# Learned estimates of DFT results

According to ML-r2SCAN+rVV10, a-C0.79B0.18N0.03 (2.743 g/cm3) (remark: a learned potential made the glass) has a formation energy relative to the pure elements of 0.5 eV atom⁻¹.
According to ML-r2SCAN+rVV10, amorphous silicon magnesium oxynitride (Si0.93Mg0.07O1.197N0.489) (remark: a learned potential made the glass) has a formation energy relative to the pure elements of -2.3 eV atom⁻¹.
At the ML-r2SCAN+rVV10 level, amorphous Zr54Zn46 oxynitride with 22% N (remark: a learned potential made the glass) shows a formation energy relative to the pure elements of -2.5 eV atom⁻¹.
According to ML-r2SCAN+rVV10, a-Nb0.66Ca0.27Ti0.07O2.06 (remark: a learned potential made the glass) has a formation energy relative to the pure elements of -3.0 eV atom⁻¹.
At the ML-r2SCAN+rVV10 level, a-Ta0.38La0.24Ga0.19Hf0.19O1.98 (remark: a learned potential made the glass) shows a formation energy relative to the pure elements of -3.2 eV atom⁻¹.
According to ML-r2SCAN+rVV10, amorphous silicon aluminum strontium oxynitride (Si0.67Al0.28Sr0.05O0.924N0.591) (remark: a learned potential made the glass) has a formation energy relative to the pure elements of -2.2 eV atom⁻¹.
According to ML-r2SCAN+rVV10, amorphous Zr82Hf12Al6 oxide (remark: a learned potential made the glass) has a formation energy relative to the pure elements of -3.7 eV atom⁻¹.
According to ML-r2SCAN+rVV10, a-Lu0.51B0.49Ox (remark: a learned potential made the glass) has a formation energy relative to the pure elements of -3.2 eV atom⁻¹.
At the ML-r2SCAN+rVV10 level, a-Zr0.91Al0.05Ta0.04Ox (remark: a learned potential made the glass) shows a formation energy relative to the pure elements of -3.6 eV atom⁻¹.
At the ML-r2SCAN+rVV10 level, amorphous germanium tantalum oxynitride (Ge0.93Ta0.07O0.126N1.273) (remark: a learned potential made the glass) shows a formation energy relative to the pure elements of -0.5 eV atom⁻¹.
At the ML-r2SCAN+rVV10 level, a-Zr0.42Ba0.39Ti0.19O1.61 (remark: a learned potential made the glass) shows a formation energy relative to the pure elements of -3.5 eV atom⁻¹.
At the ML-r2SCAN+rVV10 level, a-Se0.45Ge0.39Ni0.09Ta0.07 (remark: a learned potential made the glass) shows a formation energy relative to the pure elements of -0.2 eV atom⁻¹.
At the ML-r2SCAN level, a-Ni0.81N0.19 (remark: a learned potential made the glass) shows a formation energy relative to the pure elements of 0.2 eV atom⁻¹.
According to ML-r2SCAN+rVV10, a-W0.46Se0.27Te0.19Sb0.08 (remark: a learned potential made the glass) has a formation energy relative to the pure elements of 0.0 eV atom⁻¹.
According to ML-r2SCAN, amorphous Ni51Hf12B25Cr12 (remark: a learned potential made the glass) has a formation energy relative to the pure elements of -0.2 eV atom⁻¹.
According to ML-r2SCAN+rVV10, a-Hf0.39Al0.3Y0.2La0.11O1.7 (remark: a learned potential made the glass) has a formation energy relative to the pure elements of -3.6 eV atom⁻¹.
According to ML-r2SCAN, Fe0.71Bi0.15Si0.1Ga0.04 metallic glass (remark: a learned potential made the glass) has a formation energy relative to the pure elements of 0.2 eV atom⁻¹.
According to ML-r2SCAN+rVV10, amorphous In59Mg35Ge6 oxide (remark: a learned potential made the glass) has a formation energy relative to the pure elements of -2.1 eV atom⁻¹.
At the ML-r2SCAN+rVV10 level, a-Zn0.42Ge0.34W0.18Al0.06O1.73 (remark: a learned potential made the glass) shows a formation energy relative to the pure elements of -1.9 eV atom⁻¹.
At the ML-r2SCAN level, Ni0.55Ir0.41Co0.04 metallic glass (remark: a learned potential made the glass) shows a formation energy relative to the pure elements of 0.1 eV atom⁻¹.
According to ML-r2SCAN, amorphous Fe77Si11B12 (remark: a learned potential made the glass) has a formation energy relative to the pure elements of 0.0 eV atom⁻¹.
According to ML-r2SCAN+rVV10, Mg0.53Na0.47 metallic glass (2.195 g/cm3) (remark: a learned potential made the glass) has a formation energy relative to the pure elements of 0.1 eV atom⁻¹.
At the ML-r2SCAN level, Ni0.69Zr0.24Si0.07 metallic glass (remark: a learned potential made the glass) shows a formation energy relative to the pure elements of -0.4 eV atom⁻¹.
At the ML-r2SCAN+rVV10 level, a-Se0.64As0.3Nb0.06 (remark: a learned potential made the glass) shows a formation energy relative to the pure elements of -0.1 eV atom⁻¹.
According to ML-r2SCAN+rVV10, a-SiCNH (atomic ratio Si:C:N:H = 75:3:9:13, 1.993 g/cm3) (remark: a learned potential made the glass) has a formation energy relative to the pure elements of 0.1 eV atom⁻¹.
At the ML-r2SCAN+rVV10 level, amorphous Al61B26Si13 oxide (remark: a learned potential made the glass) shows a formation energy relative to the pure elements of -3.0 eV atom⁻¹.
At the ML-r2SCAN+rVV10 level, amorphous B16Te15S69 (remark: a learned potential made the glass) shows a formation energy relative to the pure elements of -0.2 eV atom⁻¹.
At the ML-r2SCAN+rVV10 level, amorphous hafnium strontium oxynitride (Hf0.56Sr0.44O0.764N0.531) (remark: a learned potential made the glass) shows a formation energy relative to the pure elements of -2.7 eV atom⁻¹.
At the ML-r2SCAN+rVV10 level, a-Na0.63Si0.21Se0.16 (remark: a learned potential made the glass) shows a formation energy relative to the pure elements of -0.5 eV atom⁻¹.
At the ML-r2SCAN+rVV10 level, a-S0.61P0.31Si0.08 (remark: a learned potential made the glass) shows a formation energy relative to the pure elements of -0.3 eV atom⁻¹.
At the ML-r2SCAN+rVV10 level, a-Ge0.39Bi0.32Ti0.22Zr0.07O1.84 (remark: a learned potential made the glass) shows a formation energy relative to the pure elements of -2.1 eV atom⁻¹.
According to ML-r2SCAN+rVV10, amorphous Nb82Fe18 oxide (remark: a learned potential made the glass) has a formation energy relative to the pure elements of -2.7 eV atom⁻¹.